Properties predicted by machine learning for known or invented materials (not first-principles results).

When CsAmCl3 (No. 62) is calculated with ML-r²SCAN+rVV10 and r²SCAN, the electron polaron binding is 58 meV.

When GeYCuSe3 (No. 63) is calculated with ML-r2SCAN meta-GGA, the electron polaron binding is 24 meV.

When MgSbTe2IrPd (No. 4) is calculated with ML-r2SCAN meta-GGA, the electron polaron binding is 12 meV.

We ran ML-r²SCAN+rVV10 and r²SCAN on Be7ZnCd3Hg21Te32 (P-43m) and found that its electron polaron binding is 5 meV.